Machine-learning estimates, not calculations

Crystal & Space group & System & Functional & Remark & Result \\
\hline
α-Al$_{2}$O$_{3}$ & - & silicon–silicon defect pair (SiAl–SiO) & surrogate HSE06 & - & binding energy for Si$_\text{Al}^{+1}$ + Si$_\text{O}^{0}$ → (Si$_\text{Al}$-Si$_\text{O}$)$^{+1}$ (positive means attraction) 1.06 eV \\
monoclinic HfO$_{2}$ & No. 14 & titanium–cobalt defect pair (Ti$_\text{Hf}$–Co$_\text{i}$) & estimated HSE06 & shallow levels aren't counted & charge-state transition level (0/-1) under the CBM 1.38 eV \\